Neural-network predictions for possibly hypothetical materials (not simulated directly)

[ML-r²SCAN+U] K4MnMo3O12 in P-1: paramagnetic Curie temperature θ_p = -5 K
[ML-r2SCAN] O6Se2Zr in P1: cohesive energy per atom = 4.88 eV/atom
[ML-r²SCAN+U] AsCo2O5 in C2/c, calculated at 300 K: lattice thermal conductivity along the c axis = 7.3 W/(m K)
[ML-r2SCAN] Ti8NiGd3 in P4/mmm: lowest Drude plasma frequency = 1.71 eV
[ML-r²SCAN+U] Ni4O9Ta2 in P-3c1, calculated at 300 K: median relaxation time τ of the heat carriers = 20.6 ps
[ML-r2SCAN] Ni8Sb in I4/mmm: reflectivity (650 nm) = 67.1 %
[ML-r²SCAN+rVV10 shifted to the HSE06 gap] AgBiTeH20C10O6 in Cm: n (E ∥ c, λ = 589 nm) = 1.81
[ML-r²SCAN with HSE06 band edges] AgBi2InS5 in Cmc21, Sn on In's site, in the growth that favours it most (remark: further charges may be stable): defect formation energy ΔH_D,q (q = -1, E_F = E_V) = 1.46 eV
[ML-r²SCAN+rVV10] ordered BaSe0.2S0.8 in R-3c, calculated at 300 K: lattice component of thermal diffusivity = 3.61 mm²/s
[ML-r2SCAN] Sc4Si3S12 in R3c: cohesive energy per atom = 4.90 eV/atom
[ML-r²SCAN+rVV10] CoAl(110)/SrS(100) interface: shortest nearest-neighbour distance across the interface = 2.43 Å
[ML-r²SCAN + SOC] TiO(CO3) in Fdd2: spin-splitting energy ΔE (VB) = 0.01 meV
[ML-r2SCAN] AuGa8Zr2 in P4/mmm: C66 = 30.2 GPa
[ML-r2SCAN] Mn2LuRhO6 in Fm-3m: DOS at E_F with SOC = 0.330 per eV per atom
[ML-r²SCAN+U shifted to the HSE06 gap] CrBi2O6 in P-31m: n (E ∥ c, λ = 589 nm) = 2.70
[ML-r2SCAN] Co2HfB6 in P6/mmm: C13 = 127 GPa
[ML-r²SCAN+U] Hf2V7O14 in Ibam: hole density-of-states effective mass = 9.4 mₑ
[ML-r²SCAN+rVV10] LaGa2O4 in P4/nnc: predicted logarithmic volume derivative of the minimum direct bandgap = -2.57 eV
[ML-r²SCAN+rVV10] Mg2In6Bi5As in Pnma: cohesion energy calculated with SO coupling = 2.34 eV/atom
[ML-r2SCAN] Bi15In5Si8V16 in P3c1: cohesive energy per atom = 3.79 eV/atom
[ML-r2SCAN] ordered Zr0.5Ti0.5As0.5P0.5 in P-3m1: formation energy with SOC = -1.33 eV/atom
[ML-r2SCAN] As3C3Nb4Ti2 in C2/c: formation energy with SOC = -0.88 eV/atom
[ML-r²SCAN+U] ZnKMoF6 in P312, at 300 K: median MFP of heat-carrying phonons = 12.6 nm
[ML-r2SCAN] TmMg7 in Fm-3m: interband ε_2 at 1 eV = 47.2